MgCa₂N₂ [#139], Co at the Mg position, in the growth that favours it most / ML-r²SCAN with HSE06 band edges (remark: further charges may be stable) / defect formation energy at mid-gap 0.57 eV
SiB3 [Imma], Sb on Si's site, in the growth that favours it most / ML-r²SCAN with HSE06 band edges (remark: further charges may be stable) / defect formation energy at mid-gap 0.69 eV
ZrAs₂S₆ [#84], vacancy on the As sublattice, in the growth that favours it most / ML-r²SCAN with HSE06 band edges (remark: further charges may be stable) / defect formation energy at mid-gap 1.45 eV
HgMgSe₂ [#115], vacancy on the Se sublattice, in the growth that favours it most / ML-r²SCAN+rVV10 with HSE06 band edges (remark: further charges may be stable) / defect formation energy at mid-gap 1.46 eV
HfZn₂O₄ [#12], interstitial Cd / an ML model of the study of a defect (r²SCAN, against HSE06's band edges) (remark: further charges may be stable) / E_form (mid-gap Fermi level, growth conditions favoring the defect) 0.76 eV
CdMg₂As₂ [#7], Cd-on-Mg antisite defect, in the growth that favours it most / ML-r²SCAN+rVV10 with HSE06 band edges (remark: further charges may be stable) / defect formation energy at mid-gap 0.08 eV
Ge3Si13 [P1], Si vacancy, in the growth that favours it most / ML-r²SCAN with HSE06 band edges (remark: further charges may be stable) / defect formation energy at mid-gap 3.51 eV
cadmium metavanadate [#12], Mo at the vanadium position, in the growth that favours it most / ML-r²SCAN with HSE06 band edges (remark: further charges may be stable) / defect formation energy at mid-gap -0.69 eV
Cu₃SiO₅ [#129], Li at the Cu position, in the growth that favours it most / ML-r²SCAN with HSE06 band edges (remark: further charges may be stable) / defect formation energy at mid-gap 0.73 eV
lithium aluminum diselenide [#122], Li self-interstitial, in the growth that favours it most / ML-r²SCAN+rVV10 with HSE06 band edges (remark: further charges may be stable) / defect formation energy at mid-gap 0.23 eV
AlGa₃Se₄ [#186], Ir at the Ga position, in the growth that favours it most / ML-r²SCAN with HSE06 band edges (remark: further charges may be stable) / defect formation energy at mid-gap 2.61 eV
palladium thiophosphate [#164], Tm at the Pd position, in the growth that favours it most / ML-r²SCAN+rVV10 with HSE06 band edges (remark: further charges may be stable) / defect formation energy at mid-gap 1.61 eV
Lu₂BaS₄ [#62], vacancy on the Ba sublattice, in the growth that favours it most / ML-r²SCAN with HSE06 band edges (remark: further charges may be stable) / defect formation energy at mid-gap 0.55 eV
Sr₆CaHfB₆O₁₈ [#148], Te at the Ca position, in the growth that favours it most / ML-r²SCAN with HSE06 band edges (remark: further charges may be stable) / defect formation energy at mid-gap 2.31 eV
Sb₂O₂Se [#166], interstitial Zn / an ML model of the study of a defect (r²SCAN+rVV10, against HSE06's band edges) (remark: further charges may be stable) / E_form (mid-gap Fermi level, growth conditions favoring the defect) 2.00 eV
GeO2 [Pbcn], Al on Ge's site, in the growth that favours it most / ML-r²SCAN with HSE06 band edges (remark: further charges may be stable) / defect formation energy at mid-gap 0.80 eV
chalcopyrite SnMgSb₂, vanadium at the Sn position, in the growth that favours it most / ML-r²SCAN+rVV10 with HSE06 band edges (remark: further charges may be stable) / defect formation energy at mid-gap 1.51 eV
AlGaZn₂Se₅ [#36], P at the Se position, in the growth that favours it most / ML-r²SCAN+rVV10 with HSE06 band edges (remark: further charges may be stable) / defect formation energy at mid-gap 0.79 eV
HgCuAgGeS₄ [#82], Sr at the Ag position, in the growth that favours it most / ML-r²SCAN with HSE06 band edges (remark: further charges may be stable) / defect formation energy at mid-gap 1.23 eV
zinc fluorogermanate [#148], Al at the Zn position, in the growth that favours it most / ML-r²SCAN with HSE06 band edges (remark: further charges may be stable) / defect formation energy at mid-gap -0.94 eV
Ag₂S₃ [#43], N at the S position / an ML model of the study of a defect (r²SCAN, against HSE06's band edges) (remark: further charges may be stable) / E_form (mid-gap Fermi level, growth conditions favoring the defect) 2.76 eV
Zr₂Ga₂O₇ [#14], Si at the Ga position, in the growth that favours it most / ML-r²SCAN with HSE06 band edges (remark: further charges may be stable) / defect formation energy at mid-gap -0.47 eV
W₂BiS₄Cl₃ [#149], N at the S position / an ML model of the study of a defect (r²SCAN+rVV10, against HSE06's band edges) (remark: further charges may be stable) / E_form (mid-gap Fermi level, growth conditions favoring the defect) 1.45 eV